ML estimates:

According to ML-DFT-r2SCAN, the (010) surface plane of LaPdAg₂ in No. 63 has a direction-averaged surface stress (tensile positive) of 0.86 N/m.
According to ML-DFT-r2SCAN, Sr₄Ti₃Sn₂Ge₃Pt₈ in No. 160 has a visible light transmission (VLT) through a 10 nm film of 22.8 %.
According to ML-DFT-r2SCAN, ZnI6Al2 in Amm2 has a spin-orbit-corrected cohesive energy E_coh of 2.33 eV/atom.
At the ML-DFT-r2SCAN level, TiIn₂SnHgF₁₄ in No. 2 shows an E of 36.6 GPa.
At the ML-DFT-r2SCAN level, Y₄PaFe₈C₅N in No. 79 shows a spin-orbit-corrected cohesive energy E_coh of 5.66 eV/atom.
At the ML-r2SCAN+U+rVV10 shifted to the HSE06 gap level, rhenium tetrachloride (ReCl₄) in No. 2 shows a direct optical absorption coefficient α at λ = 589 nm of 0.1 per μm.
At the ML-DFT-r2SCAN level, WAu₄Al₂ in No. 139 shows a R at λ = 550 nm of 53.5 %.
At the ML-DFT-r2SCAN level, Ta₂CoB₂ in No. 40 shows an absolute DOS spin polarization at EF of 0.2 %.
At the ML-DFT-r2SCAN level, FePdS2 in P-4m2 shows a mean-field ordering temperature of 956 K.
According to ML-DFT-r2SCAN, ScMg3Au2 in Pmc21 has a Q_LSP (−ε′/ε″) at 633 nm of 0.65.
At the ML-r2SCAN + spin-orbit coupling level, La₂Y₂SeSO₁₂ in No. 190 shows an α (VB spin splitting) of 0.0210 eV Å.
According to ML-DFT-r2SCAN, Mo₂Fe₂SiAs in No. 26 has an absolute DOS spin polarization at EF of 0.3 %.